None of the values below was calculated or measured; each is a machine-learned estimate of what the named method would yield. Some random noise has been added.

ML-r2SCAN segregation energy (dopant energy at the best interface site minus that inside the semiconductor) for As occupying one Si site placed at the La4Rh3-on-Si(111) interface (remark: an idealized interface): about -1.4 eV.
The ML-r2SCAN interface segregation energy for an extra Mo atom between lattice sites at the Si(001) face beneath a layer of CuAl (relaxed from COD 9017528) (remark: an idealized interface) is -2.05 eV.
ML-r2SCAN predicts the segregation energy (dopant energy at the best interface site minus that inside the semiconductor) for a substitutional C atom at the interface between amorphous Mg0.8Al0.2O1.1 and Si(001) (remark: an idealized interface; a learned potential made the glass) to be about -1.70 eV.
Question: For a single Na interstitial at the interface between Y2In and SiGe(001) (remark: an idealized interface), what is the best-site segregation energy in ML-r2SCAN? Answer: -0.10 eV.
In ML-r2SCAN, the dopant segregation energy (positive if the dopant prefers the semiconductor interior to every interface site) associated with one Sn atom in place of a host Ge atom at the interface of V3Ir (relaxed from COD 1523683) on Ge(001) (remark: an idealized interface) is about -0.5 eV.
For the Er/Si(001) interface with an interstitial N atom (remark: an idealized interface), the interfacial dopant segregation energy at the ML-r2SCAN level of theory is about -3.8 eV.
Here the segregation energy (best interface site versus semiconductor bulk, negative values favour pile-up) for N on a host lattice site sitting between the La film and the Ge(111) surface (remark: an idealized interface) is given by ML-r2SCAN as about -3.2 eV.
If you need the segregation energy (energy change on moving the dopant from inside the semiconductor to its most stable interface site) for Te on a host lattice site at the junction of Mo3Si and Si(111) (remark: an idealized interface), ML-r2SCAN gives -1.14 eV.
The table lists the ML-r2SCAN segregation energy (dopant energy at the best interface site minus that inside the semiconductor) for C at a site normally held by Si where ScGe (CrB type) meets Si(001) (remark: an idealized interface) as -1.0 eV.
Q: What is the ML-r2SCAN interfacial segregation energy (energy at the preferred interface site, taking the semiconductor interior as zero) for an extra Cl atom between lattice sites sitting between the Ti (hcp) film and the Si(110) surface (remark: an idealized interface)? A: -4.2 eV.
With ML-r2SCAN, the segregation energy for the ZrGe2 (C49)/Si(001) interface with the N-on-Si substitution (remark: an idealized interface) is about -1.4 eV.
Within the ML-r2SCAN approximation, the dopant segregation energy (best interface site relative to the semiconductor interior, negative if the interface is preferred) for Mg occupying one Si site at the Hf5Si3/SiGe(110) interface (remark: an idealized interface) takes the value -1.8 eV.
ML-r2SCAN | the F_i defect at the interface between Y3Ge5 and Si(111) (remark: an idealized interface) | segregation energy (negative when the best interface site is more stable than a site inside the semiconductor) | -2.93 eV
The predicted segregation energy (energy change on moving the dopant from inside the semiconductor to its most stable interface site) for Sn on a host lattice site at the plane of contact between amorphous Ta0.7Ga0.3O2.2 and Si(001) (remark: an idealized interface; a learned potential made the glass), using ML-r2SCAN, is 0.2 eV.
In the ML-r2SCAN description of an interface between amorphous La0.8Si0.2O1.6 and Si(001) containing Bi occupying one Si site (remark: an idealized interface; a learned potential made the glass), the minimum segregation energy (interface minus semiconductor interior, at the most favourable site) is -0.1 eV.
